Within ML-DFT (r2SCAN), the Ir-Hf-Sn compound IrHfSn2 [Pmc2_1, #26] is found to have a daylight through a 10 nm film of 24 %.
Within ML-DFT (r2SCAN), the Li-Cu compound LiCu7 [Fm-3m, #225] (remark: probably metallic, and in good metals electrons carry most of the heat) is found to have a minimum lattice thermal conductivity of 1.1 W/(m K).
Within ML-DFT (r2SCAN), CdSr7S8 [F-43m] is found to have a largest shear d of 6 pC/N.
chalcopyrite-type BeSiP2 was studied in ML-DFT (r2SCAN), where its hole Frohlich coupling equals 0.15.
Within ML-r2SCAN shifted to the HSE06 gap, SrBaZnN2 (strontium barium zinc nitride) [Cm, #8] is found to have a refractive index at 589 nm of 2.8.
Within ML-DFT (r2SCAN), Nb5CuB3 (niobium copper boride) [C2/m, #12] is found to have a volume of 13 Å³ per atom.
Ba6Mn6O16F [Cm, #8] was studied in ML-r2SCAN+U, where its distance to the next conduction band of its spin equals 0.0 eV.
Within ML-r2SCAN+rVV10, C21H30AgF6Sb [R3, #146] is found to have a predicted gap slope with log volume of 1.4 eV.